{"formula": "Al(110) [Fm3̄m]/Bi₂O₂Se(103) [I4/mmm] Schottky contact", "xc": "ML-r2SCAN+rVV10 with HSE06 band edges", "remark": "this method failed a lab check", "electron Schottky barrier [eV]": -0.59}
{"formula": "MgSnAsP", "sg": "I212121", "case": "(101) surface", "xc": "ML-r2SCAN", "ionization energy [eV]": 5.04}
{"formula": "ordered Al₀.₂₅Ga₀.₇₅N", "sg": "Cmc2₁, orthorhombic", "xc": "ML-r2SCAN", "lattice contribution to the thermal conductivity at room temperature (directional average, single isotope per element, r2SCAN + BTE) [W/m-K]": 144}
{"formula": "ordered Zr₀.₇₅Ti₀.₂₅C", "sg": "Pm3̄m, cubic", "xc": "ML-r2SCAN", "predicted energy band gap [eV]": 0.00}
{"formula": "junction between InP and In₀.₅Al₀.₅As₀.₇₅Sb₀.₂₅ on a (001) InP substrate", "xc": "ML-HSE06 with spin–orbit coupling", "remark": "this method failed a lab check", "valence band lineup (first layer measured from the second layer) [eV]": -0.56}
{"formula": "HfGe2 on GaAs(001)", "xc": "ML-r2SCAN with HSE06 band edges", "remark": "this method failed a lab check", "electron Schottky barrier [eV]": 0.64}
{"formula": "CuScSe₂", "sg": "R3m, rhombohedral", "xc": "ML-r2SCAN+rVV10", "remark": "without LO-TO splitting", "highest optical phonon frequency at Γ [cm-1]": 292}
{"formula": "CsPbInCl₆", "sg": "P312, trigonal", "xc": "ML-r2SCAN+U+rVV10", "enthalpy of formation [eV per atom]": -1.61}
{"formula": "CaCoSn₂", "sg": "Cmcm, orthorhombic", "xc": "ML-r2SCAN", "shear modulus [GPa]": 39.3}
{"formula": "ErZn₁₂ contact to InP(100)", "xc": "ML-r2SCAN with HSE06 band edges", "remark": "this method failed a lab check; 4f levels left out", "electron Schottky barrier [eV]": 0.22}
{"formula": "Ba₂NF(0001) [R3̄m]/InSe(0001) [P6̄m2] stack", "xc": "ML-r2SCAN+rVV10", "remark": "this method failed a lab check", "work of separation per unit area [J/m^2]": 0.40}
{"formula": "ScF₃(110) [Pm3̄m]/PbTiO₃(110) [Pm3̄m] stack", "xc": "ML-r2SCAN+rVV10", "remark": "this method failed a lab check", "work of separation per unit area [J/m^2]": 1.97}